Predictions of a model fitted to DFT for materials that may not exist:

Si and Mo on each other's sites in MoSi2O6 in C2/c (charge: 0) was studied in ML-r2SCAN+U, where its formation energy of a close antisite pair equals 2.1 eV.

monoclinic As4Ge3SeW2 in Pm, no. 6 (carriers: holes) was studied in ML-HSE06 with spin-orbit coupling where it matters, averaged at 300 K, over all directions, where its HSE06 mean hole effective mass mh* equals 0.4 m_0.

Within ML-r2SCAN+rVV10, 1L-antimonene contacted by Ru(11-20) is found to have a work of adhesion W_adh for rigid separation of 4.7 J m⁻².

a (211)-oriented tetragonal O4TiTl4 surface in I41/a, no. 88 was studied in ML-r2SCAN+rVV10, where its ionization potential (IP) equals 5.0 eV.

Within ML-r2SCAN, Te0.63Ga0.25Si0.12 glass (remark: a learned potential made the glass) is found to have a static dielectric constant of 14.

Ca dissolved in Co (hcp) at 500 K was studied in ML-r2SCAN, where its Gibbs free energy of grain boundary segregation equals -1.4 eV.

a Pt(111) coating on rutile-type TiO2(101) was studied in ML-r2SCAN+rVV10 with HSE06 band edges, where its φBn equals 0.9 eV.

In0.5625Ga0.4375As0.5Sb0.5/InAs on InAs(001) was studied in ML-HSE06 + spin-orbit coupling (remark: this method failed a lab check), where its valence-band offset (first layer minus the second layer) equals 0.4 eV.

Within ML-PBEsol, a (001)-oriented orthorhombic F2O2PRb surface in Pnma, no. 62 is found to have a surface formation energy of 0.1 J m⁻².

Te0.59Se0.29Si0.12 glass was studied in ML-r2SCAN+rVV10 (remark: a learned potential made the glass), where its Young's modulus (Y) equals 16 GPa.

orthorhombic Ag5Al2GaIn3Sc2 in Cmmm, no. 65 was studied in ML-r2SCAN, where its Drude plasma frequency equals 4.4 eV.

triclinic O47Si24Tc in P1, no. 1 was studied in ML-HSE06, where its estimated band gap equals 2.7 eV.

Within ML-r2SCAN0, rhombohedral F12PuRb4Th in R-3c, no. 167 (remark: without LO-TO splitting) is found to have a maximum zone-center phonon frequency (no LO-TO splitting) of 548 1/cm.

Within ML-r2SCAN+U, monoclinic CoF4V in P21/c, no. 14 (remark: without LO-TO splitting) is found to have a maximum zone-center phonon frequency (no LO-TO splitting) of 518 1/cm.

The (100) surface of MnS2 in P42/mnm was studied in ML-RPBE, where its energy of carbon adsorption with the revised Perdew–Burke–Ernzerhof (RPBE) functional equals 4.0 eV.

The (21-32) surface of Sc5ZnGa3 in P63/mcm was studied in ML-r2SCAN, where its surface formation energy equals 1.5 J m⁻².

Within ML-r2SCAN with HSE06's shift, amorphous Ni81Ga19 oxide (remark: a learned potential made the glass; this method failed a lab check) is found to have an estimated optical band gap (Tauc) of 3.7 eV.

Within ML-r2SCAN0, monoclinic BaK4O15Re2Ta2 in C2/c, no. 15 (remark: without LO-TO splitting) is found to have a maximum zone-center phonon frequency (no LO-TO splitting) of 1010 1/cm.

zirconium yttrium oxynitride glass (Zr0.8Y0.2O1.681N0.146) was studied in ML-r2SCAN with HSE06's shift (remark: a learned potential made the glass; this method failed a lab check), where its estimated optical band gap (Tauc) equals 4.1 eV.

Te2SO7 in Pmn21 was studied in an ML model of an optimally tuned hybrid with spin-orbit coupling, where its estimated band gap equals 5.6 eV.

Within ML-r2SCAN+rVV10, a bilayer of W3GeTe6 (remark: this method failed a lab check) is found to have a work of adhesion (Wad) of 0.34 J m⁻².

orthorhombic HfO4Sr2 in Pbam, no. 55 was studied in ML-HSE06, where its ε∞ equals 3.6.

SrSn0.25Ti0.75O3/Ba0.5Sr0.5Sn0.25Ti0.75O3 on KNbO3(001) was studied in an ML model of a dielectric-dependent hybrid + spin-orbit coupling (remark: this method failed a lab check), where its valence-band offset (first layer minus the second layer) equals 0.0 eV.

Within ML-r2SCAN+rVV10, Te0.57S0.31Ge0.12 glass (remark: a learned potential made the glass) is found to have a ΔE_form of 0.0 eV atom⁻¹.